Rough figures, taken from calculations and perturbed at random.

In approximate hybrid DFT (HSE06), the (+/-) level's depth below the conduction band minimum associated with the O–F complex (Oᵢ–Fᵢ) in diamond-cubic germanium is 0.59 eV.
[approximate hybrid DFT (HSE06)] The (2+/0) level's depth below the conduction band minimum for the H–F complex (Hᵢ–F_O) in wurtzite beryllia (P6₃mc) is about 5.4 eV.
Approximate hybrid DFT (HSE06) puts the (2+/0) level's depth below the conduction band minimum for the P–N complex (P_In–N_P) in zinc-blende indium(III) phosphide at 0.92 eV.
Within approximate hybrid DFT (HSE06), the (2+/+) level's depth below the conduction band minimum for the O–N complex (O_C–N_C) in β-carborundum comes to 0.7 eV.
For a system consisting of Ge on Y's site next to N on O's site in cubic Y2O3 (Ia-3), the approximate hybrid DFT (HSE06) (0/2-) level's depth below the conduction band minimum is about 1.97 eV.
The approximate hybrid DFT (HSE06) value of the donor ionization energy (+/0) for the vacancy–vacancy complex (Vac_O–Vac_O) in hexagonal lanthanum(III) oxide (P3̄m1) is about 0.93 eV.
Within the approximate hybrid DFT (HSE06) approximation, the (+/2-) level's depth below the conduction band minimum for the vacancy–vacancy complex (Vac_Si–Vac_O) in zirconium orthosilicate (I4₁/amd) (remark: the host may rearrange around v_O–v_Si(+1); v_O–v_Si can rearrange into a lower defect) takes the value 4.05 eV.
For C on O's site next to Ca on Hf's site in monoclinic HfO2 (P21/c) (remark: the host may rearrange around C_O–Ca_Hf(+4)), the (4+/2+) level's depth below the conduction band minimum expected from approximate hybrid DFT (HSE06) is 2.9 eV.
For the (-/2-) level's depth below the conduction band minimum of the vacancy–vacancy complex (Vac_Si–Vac_C) in 4H-carborundum, approximate hybrid DFT (HSE06) yields about 0.98 eV.
Q: What is the approximate hybrid DFT (HSE06) (0/2-) level's depth below the conduction band minimum for the N–Al complex (N_O–Al_Zr) in monoclinic zirconium oxide (remark: the host may rearrange around Al_Zr–N_O(0))? A: about 2.95 eV.
As for Mg on Sc's site next to a vacancy of Sc in cubic Sc2O3 (Ia-3) (remark: Mg_Sc–v_Sc(-4) may not be converged), the (-/4-) level's depth below the conduction band minimum with approximate hybrid DFT (HSE06) comes out at about 3.1 eV.
The (+/-) level's depth below the conduction band minimum that approximate hybrid DFT (HSE06) assigns to the vacancy–Al complex (Vac_In–Al_Zn) in indium gallium zinc oxide (P2/m, ordered arrangement of the alloy atoms) (remark: Al_Zn–v_In(+1) can rearrange into a lower defect; the host may rearrange around Al_Zn–v_In(+1); Al_Zn–v_In can rearrange into a lower defect) is 1.9 eV.
With exchange and correlation described by approximate hybrid DFT (HSE06), the (2+/+) level's depth below the conduction band minimum for the Zr–N complex (Zr_Si–N_O) in alpha-quartz silicon dioxide (P3₂21) is 5.91 eV.
